A fitted model's guesses for real and hypothetical materials.

[ML-DD-r2SCANH with spin-orbit coupling] barium orthostannate (I4/mmm, #139): predicted band-gap energy = 5.50 eV
[ML-HSE] tin actinium titanium oxide SnAc₂TiO₆ (Cmcm, #63): predicted band-gap energy = 2.65 eV
[ML-HSE] Ba3Ga4O9 (Cmm2): predicted band-gap energy = 4.57 eV
[ML-HSE] CaNi₄SnP₂O₁₄ (Pnma, #62): predicted band-gap energy = 0.74 eV
[ML-HSE] C₆H₈PtI₂N₄ (C2/c, #15): predicted band-gap energy = 2.89 eV
[ML-HSE] Ba₂ZnB₂S₆ (C2/m, #12): predicted band-gap energy = 2.66 eV
[ML-HSE] barium metaniobate (P3̄1m, #162): predicted band-gap energy = 5.15 eV
[ML-HSE] lithium scandium protactinium sulfide Li₃Sc₂PaS₆ (C2/m, #12): predicted band-gap energy = 0.00 eV
[ML-DD-RSH-CAM] potassium calcium aluminum phosphide K₃Ca₃AlP₄ (P6₃mc, #186): predicted band-gap energy = 2.31 eV
[ML-HSE] Fe6NiO12 (R-3): predicted band-gap energy = 0.00 eV
[ML-HSE] GeTi3O8 (Pc): predicted band-gap energy = 3.90 eV
[ML-HSE] calcium bismuth uranium oxide CaBiUO₂ (I4mm, #107): predicted band-gap energy = 0.00 eV